- IKO₆Sr₂ [No. 14], calculated at 300 K: ML-r²SCAN median relaxation time τ of the heat carriers 6 ps
- Cu₁₄Hg₃Se₂₄Si₇ [No. 1], calculated at 300 K: ML-r²SCAN+rVV10 median relaxation time τ of the heat carriers 27 ps
- Cr₂InO₆Y [No. 88], calculated at 300 K: ML-r²SCAN+U median relaxation time τ of the heat carriers 11 ps
- MnO₄Tc [No. 109], calculated at 300 K: ML-r²SCAN+U median relaxation time τ of the heat carriers 11 ps
- Ga2CrO5 [C2/c], at 300 K: ML-r²SCAN+U median relaxation time τ of the heat carriers 6 ps
- Ag₂Cd₁₀Ga₂S₉Te₅ [No. 2], calculated at 300 K: ML-r²SCAN+rVV10 median relaxation time τ of the heat carriers 22 ps
- Zn2GeSe3 [Imm2], at 300 K: ML-r²SCAN median relaxation time τ of the heat carriers 22 ps
- Mg2YF7 [P21/c], at 300 K: ML-r²SCAN median relaxation time τ of the heat carriers 4 ps
- AlMg₃ScSe₆ [No. 150], calculated at 300 K: ML-r²SCAN+rVV10 median relaxation time τ of the heat carriers 12 ps
- BaCa2MgSi2O8 [P-3m1], at 300 K: ML-r²SCAN median relaxation time τ of the heat carriers 2.2 ps
- NaPrTe2 [Fd-3m], at 300 K: ML-r²SCAN+rVV10 median relaxation time τ of the heat carriers 17 ps
- AsO₂ [No. 14], calculated at 300 K: ML-r²SCAN median relaxation time τ of the heat carriers 8 ps
- Nb₂O₈Sr₃ [No. 5], calculated at 300 K: ML-r²SCAN median relaxation time τ of the heat carriers 7 ps
- SrCa2Sn3O6 [P21/c], at 300 K: ML-r²SCAN median relaxation time τ of the heat carriers 17 ps
- AsCaO₆Sb [No. 149], calculated at 300 K: ML-r²SCAN median relaxation time τ of the heat carriers 11 ps
- S₆Si₇Sn₂ [No. 62], calculated at 300 K: ML-r²SCAN+rVV10 median relaxation time τ of the heat carriers 18 ps